# Surrogate-model predictions

We ran ML-r2SCAN meta-GGA on AuMg (Pnma) and found that its states at the Fermi level is 0.282 per eV per atom.
We ran ML-r2SCAN meta-GGA on Cs2KSb (P63/mmc) and found that its vibrational free energy (100 K) is -3.5 meV/atom.
We ran ML-r2SCAN meta-GGA on LaAgSeS (Cmm2) (T/K = 300) and found that its median free path (heat carriers) is 18.5 nm.
We ran ML-r2SCAN meta-GGA on Ti4Mn6Nb3W2 (R3) and found that its net magnetic moment is 0.002 μB per atom.
We ran ML-r²SCAN+rVV10 on cubic TiN (100) on a rhombohedral NiS (11-20) substrate and found that its contact potential is -2.74 eV.
We ran ML-r2SCAN meta-GGA on IrAs3O9 (Cc) and found that its minimum lattice thermal conductivity is 0.87 W/(m K).
We ran ML-r²SCAN+rVV10 on Rb2CaCd2S4 (C2/m) and found that its distance to the next conduction band is 1.03 eV.
We ran ML-r²SCAN+U shifted to the HSE06 gap on HgFePuO6 (P-31c) and found that its refractive index at 589 nm (along c) is 2.68.
We ran ML-r2SCAN meta-GGA on BaZnF4 (Cmc21) (T/K = 300) and found that its lattice thermal diffusivity is 0.51 mm²/s.
We ran ML-r²SCAN with spin–orbit coupling on NaTaSiS5 (P-1) and found that its conduction spin splitting coefficient α is 0.0000 eV Å.
When the In0.8125Al0.1875As0.1875P0.8125/InAs heterojunction, pseudomorphic on GaSb(001) is calculated with ML-HSE06 with spin–orbit coupling, the predicted first layer's gap is 1.01 eV.
We ran ML-r²SCAN+rVV10 on IrZn2Sb (C2/m) and found that its elastic constant (C44) is 40.9 GPa.